Q: What does ML-r2SCAN give for Ti2VSnC2Sb (space group P3m1)?
A: The spectral position of the reflectivity minimum is 442 nm.

Task: estimate the ML-r²SCAN+rVV10 result for PaAs2(001) (P4/nmm) on Ni(100) (Fm-3m).
Answer: work function of PaAs2 minus that of Ni -0.4 eV

Q: What does ML-r²SCAN+U and HSE06 give for CuMnSc2O6 (space group P21/c)?
A: The ionic part of the relative permittivity is 16.

Q: What does ML-r²SCAN+rVV10 and r²SCAN give for Li2GeTe3 (space group Cmc21)?
A: The elastic constant C11 is 41 GPa.